Rough figures, taken from calculations and perturbed at random.

The approximate r2SCAN data give the segregation energy from bulk Al0.25Ga0.75As for N in place of As at the interface of Al0.25Ga0.75As on GaAs(001) (1.56×10¹⁴ per cm²) as 0.04 eV.
At the approximate r2SCAN level, the free energy of grain boundary segregation for Tl dissolved in Co (hcp) at 400 K is -0.35 eV.
Evaluating the metastable ε(0/-1) − Ev for the In–Na complex (InSn–NaSn) in alpha-tin(II) oxide (No. 129) with approximate HSE06 gives 0.11 eV.
Within approximate r2SCAN+rVV10 with HSE06 band edges, the VBM of the bottom layer relative to the top layer for the lanthanum oxybromide/PtSTe vdW heterojunction (remark: this method failed a lab check: barrier for holes) comes to about 3.66 eV.
The short answer is that the approximate HSE06 binding energy (> 0 is attractive) for neutral pair from neutral constituents for the N–P complex (NTe–PTe) in zinc telluride is -0.25 eV.
In the approximate r2SCAN description of the vacancy–H complex (V_O–H_i) in β-gallium sesquioxide (No. 12) (remark: the atom fills the vacancy; at or just beyond a band edge in HSE06), the ε(+1/-1) − Ev is 3.3 eV.
For monolayer PdS2 on Ag(100), the approximate r2SCAN+rVV10 unrelaxed work of separation W_sep is about 1.01 J m⁻².
Evaluating the VBM of the bottom layer relative to the top layer for MoTeSe on PtSeTe (remark: this method failed a lab check: barrier for holes) with approximate r2SCAN+rVV10 with HSE06 band edges gives about 1.31 eV.
For P substituting for Si in atomic plane 4 of the interface between amorphous Ti0.62(Si,Ge)0.38 and Si0.5Ge0.5 (site 1, coordinated by 2 Ge and 2 Si, sample 1), the bulk-to-site segregation energy expected from approximate HSE06 with spin–orbit coupling is about -0.6 eV.
Turning to interstitial Ge diffusion in gallium monoarsenide (net charge 0), the approximate HSE06 migration barrier for 3D percolation amounts to about 0.8 eV.
With the approximate r2SCAN functional, the segregation energy from bulk GaAs for Bi incorporated on As or P sites at the In0.5Ga0.5P/GaAs(001) heterojunction interface (0.78×10¹⁴ per cm²) works out to -0.06 eV.
For reference, the approximate HSE06 E(impurity in Si0.5Ge0.5) − E(impurity in Ge) for Be substituting for Ge or Si at the interface between Si0.5Ge0.5 and the Ge(001) substrate (1.55×10¹⁴ per cm²) (remark: the alloy is an ordered stand-in) is about 0.50 eV.
In this work, the Ec − ε(-1/-2) for the Lu–F complex (Lu_Hf–F_i) in monoclinic hafnium(IV) oxide (remark: the host may rearrange around Lu_Hf–F_i(-1); Lu_Hf–F_i can rearrange into a lower defect) at the approximate HSE06 level is about 4.3 eV.
In the approximate r2SCAN description of a Ba3Ru electrode on silica (remark: a learned potential made the glass), the unrelaxed work of separation is about 2.9 J m⁻².
